# Approximate values from a learned model (not simulated directly)

| Compound | Symmetry | Functional | Average LTC at room temperature excluding isotope scattering, from r2SCAN Boltzmann transport calculations [W/(m·K)] |
|---|---|---|---|
| Ag2CdS3SeSi | Cm | ML-r2SCAN meta-GGA | 0.6 |